## Sr3CeZr4O12 (P4/mmm, tetragonal)
ML-r2SCAN+U results
atomic volume: 14 Å³/atom

## Ca2La2O5 (R-3m, rhombohedral)
ML-r2SCAN results
atomic volume: 15 Å³/atom

## TaCr4 (I4/m, tetragonal)
ML-r2SCAN results
atomic volume: 14 Å³/atom

## Sr2Ta2Nb4CoO18 (P21/m)
ML-r2SCAN+U results
atomic volume: 13 Å³/atom